Estimates from a network trained on simulations (not first-principles results)

Li2Mg4NbGa32As31 (P-4m2), neutral V_Mg, Mg-rich conditions
functional: ML-r²SCAN+rVV10
ΔEf: 1.47 eV

Cs6Li3MnTa2Te12 (Fddd), neutral Li vacancy, Li-rich
functional: ML-r²SCAN+rVV10
ΔEf: 2.57 eV

Sr2LuNbO6 (Fm-3m), neutral V_O, O-rich conditions
functional: ML-r2SCAN meta-GGA
ΔEf: 6.64 eV

Rb2MgGeS4 (Pc), neutral V_S, S-rich conditions
functional: ML-r²SCAN+rVV10
ΔEf: 2.18 eV

RaSb2S4 (C2/m), neutral V_Sb, Sb-rich conditions
functional: ML-r²SCAN+rVV10
ΔEf: 2.61 eV

CaTi2O4 (Cmcm), neutral V_Ca, Ca-rich conditions
functional: ML-r²SCAN+U
ΔEf: 3.49 eV

TiOsSi (Ima2), neutral V_Os, Os-rich conditions
functional: ML-r2SCAN meta-GGA
ΔEf: 1.94 eV

Ba2CuAmO6 (I4/mmm), neutral V_O, O-rich conditions
functional: ML-r2SCAN meta-GGA
ΔEf: 1.57 eV

Co2BPSe6 (P-31m), neutral Co vacancy, Co-rich
functional: ML-r²SCAN+rVV10
ΔEf: 1.33 eV

K3La2BiS6 (C2/m), neutral V_S, S-rich conditions
functional: ML-r²SCAN+rVV10
ΔEf: 3.69 eV

MnIr2O4 (I41/a), neutral V_Mn, Mn-rich conditions
functional: ML-r²SCAN+U
ΔEf: 3.20 eV

AuCl3 (P21/c), neutral Cl vacancy, Cl-rich
functional: ML-r²SCAN+rVV10
ΔEf: 1.42 eV

HfPd6Au2 (P42/mnm), neutral V_Pd, Pd-rich conditions
functional: ML-r2SCAN meta-GGA
ΔEf: 1.21 eV

AsSe2 (C2/m), neutral V_As, As-rich conditions
functional: ML-r²SCAN+rVV10
ΔEf: 1.43 eV

Na4OsO5 (I4/m), neutral V_O, O-rich conditions
functional: ML-r²SCAN+U
ΔEf: 3.02 eV

CaMg4O5 (R-3m), neutral O vacancy, O-rich
functional: ML-r2SCAN meta-GGA
ΔEf: 7.14 eV

BaHgO2 (Pnma), neutral O vacancy, O-rich
functional: ML-r2SCAN meta-GGA
ΔEf: 2.17 eV

ScTiTe4 (P2/m), neutral V_Te, Te-rich conditions
functional: ML-r²SCAN+rVV10
ΔEf: 0.80 eV

CaBi2TeO8 (Cmmm), neutral O vacancy, O-rich
functional: ML-GGA-PBEsol
ΔEf: 0.73 eV

Cu4TiGeO8 (F-43m), neutral O vacancy, O-rich
functional: ML-r²SCAN+U
ΔEf: 3.09 eV

Ti5Nb2 (C2/c), neutral V_Ti, Ti-rich conditions
functional: ML-r2SCAN meta-GGA
ΔEf: 2.17 eV

Zn2CuGa3Co4 (P-4m2), neutral V_Ga, Ga-rich conditions
functional: ML-r2SCAN meta-GGA
ΔEf: 1.46 eV

CaAlSn (I41md), neutral V_Ca, Ca-rich conditions
functional: ML-r2SCAN meta-GGA
ΔEf: 2.06 eV

Ta2C (P-3m1), neutral V_C, C-rich conditions
functional: ML-r2SCAN meta-GGA
ΔEf: 3.27 eV